Output of a DFT surrogate for known or invented materials

crystal & symmetry & theory & result \\
\hline
AlAsS4 & P3 & ML-r2SCAN and r2SCAN+rVV10 & ion-clamped dielectric constant 4.83 \\
Na4Li3Tl2Ga3Br18 & P-1 & ML-DFT (r2SCAN) & r2SCAN electronic dielectric constant 3.21 \\